crystal & method & remark & predicted Tauc gap [eV] \\
\hline
a-Ge$_{35}$As$_{10}$Se$_{55}$ & ML-r2SCAN with HSE06's shift & a learned potential made the glass; this method failed a lab check & 1.27 \\
amorphous 82.5WO$_{3}$·5.8La$_{2}$O$_{3}$·11.6TiO$_{2}$ & ML-r2SCAN with HSE06's shift & a learned potential made the glass; this method failed a lab check & 4.11 \\
amorphous Y52Si44B4 oxide & ML-r2SCAN with HSE06's shift & a learned potential made the glass; this method failed a lab check & 6.22 \\
amorphous 74.2TiO$_{2}$·25.8La$_{2}$O$_{3}$ & ML-r2SCAN with HSE06's shift & a learned potential made the glass; this method failed a lab check & 4.41 \\